Output of a DFT surrogate for known or invented materials (not calculations):

TiSi$_2$(010) [Cmcm] contact to RbDyS$_2$(10-14) by ML-r²SCAN+rVV10 with HSE06 band edges (remark: this method failed a lab check; 4f levels left out) → n-type SBH 0.70 eV
tetragonal ZrO$_2$(001) with a Zr(0001) overlayer by ML-r²SCAN+rVV10 (remark: this method failed a lab check) → ideal work of separation 2.76 J/m2
CaCuSbS4 [P6/mmm] by ML-r2SCAN → bulk modulus 54 GPa
MgO-Al$_2$O$_3$-SiO$_2$-Ta$_2$O$_5$ glass (14.5 mol% Al$_2$O$_3$, 14.5 mol% SiO$_2$ and 6.7 mol% Ta$_2$O$_5$, balance MgO) by ML-HSE06 (remark: a learned potential made the glass) → predicted electronic band gap taking tail states into account 5.13 eV
KLiMo3O10 [Pnma], Li migration by the interstitial mechanism, charge: 1, path: the easiest by ML-r²SCAN on a learned potential's paths → diffusion barrier 0.51 eV
La4HgAs3 [Pm-3m] by ML-r²SCAN+rVV10 → ΔE$_f$ -1.44 eV/atom
Se$_{54}$Y$_{19}$As$_{19}$Te$_8$ glass by ML-HSE06 (remark: a learned potential made the glass) → predicted E$_g$ (without band tails) 2.17 eV
PbSnO$_3$/Ca$_{0.5}$Pb$_{0.5}$Hf$_{0.25}$Ti$_{0.75}$O$_3$ grown on PbZrO$_3$(001) by an ML model of a dielectric-dependent hybrid with spin–orbit coupling (remark: this method failed a lab check) → conduction-band edge of Ca$_{0.5}$Pb$_{0.5}$Hf$_{0.25}$Ti$_{0.75}$O$_3$ above that of PbSnO$_3$ -0.07 eV
γ-magnesium orthogermanate, point defect $\mathrm{F_{O}}$ by ML-HSE06 (remark: further charges may be stable) → E(+/0) - E$_{VBM}$ 4.20 eV
Ca$_4$Cu$_9$Ni$_3$P$_8$ [C2/m] by ML-r2SCAN → ΔE$_f$ -0.63 eV/atom
Te$_{58}$Ge$_{23}$S$_{19}$ glass by ML-r²SCAN+rVV10 (remark: a learned potential made the glass) → ρ 4.85 g/cc
TaC(001)/La(111) interface by ML-r²SCAN+rVV10 (remark: this method failed a lab check) → ideal work of separation 2.45 J/m2
Se$_{44}$La$_{43}$Al$_{13}$ glass by ML-r²SCAN+rVV10 (remark: a learned potential made the glass) → formation energy -1.69 eV/atom
C14H15NO7 [P21] by ML-r²SCAN+rVV10 → ΔE$_f$ -0.37 eV/atom
Ra2Zn10CdInSe8O4 [P-1], Al on In's site by ML-HSE06 (remark: further charges may be stable) → acceptor ionization energy (0/-) 1.67 eV
Hf$_2$Si$_2$C [P6$_3$/mmc] by ML-r2SCAN → predicted band-gap energy 0.00 eV
Sr2ZrTe4 [C2] by ML-HSE06 (remark: without LO-TO splitting) → highest optical phonon frequency at Γ 189 cm⁻¹
Tl$_2$Ca$_2$O$_7$ [C2] by ML-r²SCAN+U → shear modulus G 32.1 GPa
SmZrN2 [R-3m] by ML-r²SCAN, from the Fermi surface → mean intraband plasma frequency 6.02 eV
CaGeO$_2$(O$_2$) [P2/c] by ML-r2SCAN → ε$_s$ 10.8
RuAl$_2$(001) with a cubic C(100) overlayer by ML-r²SCAN+rVV10 (remark: this method failed a lab check) → ideal work of separation 4.04 J/m2
Na$_3$Te [Imma] by ML-r²SCAN+rVV10 → bulk modulus 13.4 GPa
MgZnTiO4 [Imma] by ML-r²SCANh (remark: without LO-TO splitting) → highest optical phonon frequency at Γ 716 cm⁻¹
Cu(NH$_3$)Cl [I2$_1$3], (321) face, from the bulk band edges by ML-r2SCAN → IP 4.70 eV